# Predictions of a model fitted to DFT for real and hypothetical materials (not first-principles results)

We ran ML-r2SCAN+rVV10 on the (001) surface of SrAu2SnS4 (space group I222) and found that its IP is 6.17 eV.
When Cu vacancy diffusion in CuPdO$_2$ (space group Cmme) (ion charge: 2, path: the easiest) is calculated with ML-r2SCAN+U on a learned potential's paths, the migration energy barrier is 1.21 eV.
We ran ML-r2SCAN on Sc$_8$Nb$_6$Al$_6$IrAu$_4$ (space group P3m1) and found that its plasma energy is 1.79 eV.
When a-Sn$_{0.41}$Zn$_{0.34}$Ti$_{0.17}$Ga$_{0.08}$O$_{1.62}$ is calculated with ML-r2SCAN (remark: a learned potential made the glass), the zero-frequency dielectric constant is 16.0.
We ran ML-HSE06 on the (11-21) facet of Ba$_3$Sr$_3$Sc$_6$Si$_7$O$_{29}$ (space group P3) (from the bulk band edges) and found that its IP is 7.46 eV.
When SrSn0.25Ti0.75O3/LaInO3 on BaGeO3(001) is calculated with an ML model of a dielectric-dependent hybrid + SOC (remark: this method failed a lab check), the band offset CBM(LaInO$_3$) − CBM(SrSn$_{0.25}$Ti$_{0.75}$O$_3$) is 1.38 eV.
We ran ML-r2SCAN on Cr$_{10}$N$_9$ (space group R3m) and found that its ΔE$_f$ is -0.62 eV atom⁻¹.
We ran ML-r2SCAN on Zr7GaS2N2 (space group Fm-3m) and found that its ΔE$_f$ is -1.34 eV atom⁻¹.
We ran ML-r2SCAN on Ra2AlTaO6 (space group Fm-3m) and found that its ΔE$_f$ is -3.18 eV atom⁻¹.
We ran ML-r2SCAN+rVV10 with HSE06 band edges on the monolayer SnS$_2$/Tl(0001) interface (remark: this method failed a lab check) and found that its Schottky barrier height for electrons is 0.15 eV.
We ran ML-HSE06 on a learned potential's paths on Sr vacancy diffusion in strontium orthoplumbate (space group I4/mmm) (ion charge: 2, path: the easiest) and found that its migration energy barrier is 1.03 eV.
When a-Sc$_{0.34}$Si$_{0.34}$Mg$_{0.32}$O$_{1.51}$ is calculated with ML-HSE06 (remark: a learned potential made the glass), the predicted bandgap with tail states is 5.44 eV.